Note: every value here is a machine-learned estimate of the named method's result; none was calculated or measured. Some random noise has been added.

For Al on Ge's site next to interstitial W in diamond-cubic Ge (Fd-3m), ML-predicted HSE06 gives the binding energy (energy cost of separating the pair) for neutral defects as 1.32 eV.
If you need the E_bind (positive if bound) for neutral pair from neutral constituents for B on Ge's site next to N on Ge's site in diamond-cubic Ge (Fd-3m), ML-predicted HSE06 gives about 0.7 eV.
With the ML-predicted HSE06 functional, the binding energy Eb (isolated defects minus complex) for neutral defects for the Be_Ge-Fe_Ge complex in zinc-blende Si₀.₅Ge₀.₅ (F4̄3m, ordered alloy) works out to 0.2 eV.
The ML-predicted HSE06 data give the binding energy (positive if they attract) (between neutral defects) for In on Si's site next to interstitial Zr in zinc-blende SiGe (F-43m, an ordered alloy) as about 1.27 eV.
We report the ML-predicted HSE06 binding energy (positive if they attract) (between neutral defects) for a pair made of a substitutional As dopant and the Hf interstitial in diamond cubic Si (No. 227) as 0.5 eV.
We report the ML-predicted HSE06 E_b (energy cost of separating the pair) for neutral defects for Au on Ge's site next to interstitial Cr in zinc-blende SiGe (F-43m, an ordered alloy) as 1.6 eV.
The value we adopt for the ML-predicted HSE06 complex binding energy (neutral defects, energy cost of separating the pair) of Sb on Ge's site next to interstitial vanadium in zinc-blende SiGe (F-43m, an ordered alloy) is 0.68 eV.
